Estimated by a model fitted to DFT

| compound | theory | remark | work of separation [J/m²] |
|---|---|---|---|
| film of K$_{2}$HgO$_{2}$(001) on potassium magnesium hydride (110) | estimated r2SCAN+rVV10 | - | 0.2 |
| film of rhodium(100) on perovskite calcium stannate (010) | estimated r2SCAN+rVV10 | this method failed a lab check: work of separation | 2.3 |
| film of YGa$_{2}$(10$\bar{1}$1) on dysprosium chloride (021) | estimated r2SCAN+rVV10 | this method failed a lab check: work of separation | 0.6 |
| film of Na$_{2}$HgO$_{2}$(001) on CsHgF$_{3}$(100) | estimated r2SCAN+rVV10 | - | 1 |